Sr2Ti2MnCu5Se8S2 (P-1) by ML-r2SCAN meta-GGA -> largest atomic moment 4 μB
K2Sn(SO4)2 (R-3m) by ML-r2SCAN meta-GGA -> distance to the next conduction band 0.7 eV
Y2SnC (R-3m) by ML-r2SCAN meta-GGA -> states at the Fermi level 0.28 per eV per atom
AgAl5S8 (F-43m) by ML-r2SCAN meta-GGA -> largest shear d 3.2 pC/N
Lu2O3 (Pbcn), (001) surface by ML-r2SCAN meta-GGA -> filled surface states above valence top 0.42 eV
Fe(NH3)2AsO4 (P21/c) by ML-r²SCAN+U shifted to the HSE06 gap -> refractive index at long wavelengths 1.7
MoWCl4O4 (Cc) by ML-r²SCAN+rVV10 and r²SCAN -> highest polar longitudinal frequency 1045 cm-1
CaS (Pnma), point defect H_i, at the chemical potential limit most favorable to the defect by ML-r²SCAN+rVV10 with HSE06 band edges (remark: further charges may be stable) -> formation energy with Fermi level at valence band top (charge +1) 0.1 eV
Hf6Zr4Sc3Ti3V8 (P-4m2) by ML-r2SCAN meta-GGA -> interband ε2 (2 eV) 21
ScTiP (P4/nmm) by ML-r2SCAN meta-GGA -> interband ε2 (2 eV) 15
CaZn3Se4 (I-42m) by ML-r2SCAN meta-GGA -> electronic polarisability 28 Å³ per formula unit
swedenborgite NaBe4SbO7 by ML-HSE06 hybrid DFT -> refractive index 1.8
HgSc2Se4 (I-4) by ML-r2SCAN meta-GGA -> largest harvesting figure 0.8 GPa
beta-CuSCN (P63mc), point defect H_i by ML-HSE06 hybrid DFT (remark: further charges may be stable) -> transition level below conduction band (0/-1) 2.1 eV
NaRbTaS3 (C2/m) by ML-r²SCAN+rVV10 -> hole density of states mass 7 m_e
Ta4ON (P2/m) by ML-r2SCAN meta-GGA -> interband ε2 (3 eV) 16